These calculated values have been blurred a little, so none is exact

When Ta migration by the interstitial mechanism in BN (space group F-43m) (zinc-blende, charge +2, unpaired electrons: 1) is calculated with approximate HSE06 hybrid DFT, the migration barrier (in all three dimensions) is 2.28 eV.
When Ga_{i} migration in 4H-SiC (charge state +1) is calculated with approximate r2SCAN meta-GGA, the migration barrier (within the (0 0 1) plane) is 1.85 eV.
When vacancy-assisted diffusion of substitutional C on O sites in corundum Al2O3 (charge state -2) is calculated with approximate r2SCAN meta-GGA (remark: At the highest saddle the closed shell isn't the lowest electronic state), the migration barrier (in all three dimensions) is 4.47 eV.
We ran approximate r2SCAN meta-GGA on Mg_{i} migration in ordered ferroelectric Hf0.5Zr0.5O2 (charge state +2) and found that its migration barrier (along [1 0 0]) is 2.05 eV.